Rough figures, taken from calculations and perturbed at random

compound & space group & system & theory & remark & result \\
\hline
wurtzite OZn & No. 186 & ($\mathrm{S_{O}}$ + $\mathrm{Cu_{Zn}}$) complex & approximate HSE06 & Cu_Zn–S_O can rearrange into a lower defect & binding energy (positive if they attract) (Fermi level at the conduction band's bottom) -0.24 eV \\
low quartz (O$_2$Si) & - & ($\mathrm{K_{i}}$ + $\mathrm{C_{O}}$) complex & approximate HSE06 & - & binding energy (positive if they attract) (C_O(-1) + K_i(+1) → C_O–K_i(0)) 1.77 eV \\
corundum Al$_2$O$_3$ & - & $\mathrm{Sb_{i}}$ migration, 1- charge state & approximate HSE06 & In r2SCAN a form with the displaced host atom further from the guest, or the host further rearranged, lies up to 0.2 eV below the lowest compact form & migration barrier (in all three dimensions) 1.45 eV \\
bixbyite In$_2$O$_3$ & No. 206 & ($\mathrm{Si_{In}}$ + $\mathrm{N_{O}}$) complex & approximate HSE06 & the host may rearrange around N_O–Si_In(+2) & transition level above valence band (+3/+2) 1.72 eV \\
c-BN & - & ($\mathrm{H_{i}}$ + $\mathrm{C_{B}}$) complex & approximate HSE06 & - & transition level above valence band (+2/+1) 1.35 eV \\
β-Ga2O3 & C2/m & Ge on Ga's site next to interstitial O & approximate HSE06 & - & binding energy (positive if they attract) (Fermi level at mid-gap) 0.06 eV \\
sinoite (N$_2$OSi$_2$) & - & ($\mathrm{C_{N}}$ + $\mathrm{B_{Si}}$) complex & approximate HSE06 & B_Si–C_N can rearrange into a lower defect & binding energy (positive if they attract) (B_Si(0) + C_N(0) → B_Si–C_N(0)) 0.33 eV \\
rhombohedral AlLaO$_3$ & - & ($\mathrm{V_{O}}$ + $\mathrm{V_{Al}}$) complex & approximate HSE06 & the host may rearrange around v_Al–v_O(+3); the host may rearrange around v_Al–v_O(+2) & transition level above valence band (+3/+2) 0.52 eV \\
cubic diamond (C) & - & ($\mathrm{S_{C}}$ + $\mathrm{O_{C}}$) complex & approximate HSE06 & - & binding energy (positive if they attract) (Fermi level at the valence band's top) 0.49 eV \\
cubic O$_3$Y$_2$ & No. 206 & ($\mathrm{V_{Y}}$ + $\mathrm{Ge_{Y}}$) complex & approximate HSE06 & the host may rearrange around Ge_Y–v_Y(+1) & binding energy (positive if they attract) (Ge_Y(+1) + v_Y(0) → Ge_Y–v_Y(+1)) 1.48 eV \\
c-Si & - & ($\mathrm{S_{Si}}$ + $\mathrm{Ga_{Si}}$) complex & approximate HSE06 & - & binding energy (positive if they attract) (Ga_Si(-1) + S_Si(+2) → Ga_Si–S_Si(+1)) 1.3 eV \\
baddeleyite-type HfO$_2$ & - & ($\mathrm{N_{O}}$ + $\mathrm{Al_{Hf}}$) complex & approximate HSE06 & - & binding energy (positive if they attract) (between neutral defects) 1.99 eV \\
wurtzite GaN & No. 186 & ($\mathrm{Mn_{Ga}}$ + $\mathrm{Li_{Ga}}$) complex & approximate HSE06 & - & binding energy (positive if they attract) (Li_Ga(-1) + Mn_Ga(+1) → Li_Ga–Mn_Ga(0)) 1.15 eV \\
zinc-blende GaP & No. 216 & ($\mathrm{O_{P}}$ + $\mathrm{N_{P}}$) complex & approximate HSE06 & - & binding energy (positive if they attract) (N_P(0) + O_P(+1) → N_P–O_P(+1)) 0.18 eV \\
m-O$_2$Zr & - & ($\mathrm{Ti_{Zr}}$ + $\mathrm{Sr_{Zr}}$) complex & approximate HSE06 & the host may rearrange around Sr_Zr–Ti_Zr(0) & transition level above valence band (0/-2) 1.66 eV \\
hcp Co & - & vacancy-assisted diffusion of substitutional Pt on Co sites & approximate r2SCAN & - & migration barrier (in all three dimensions) 0.77 eV \\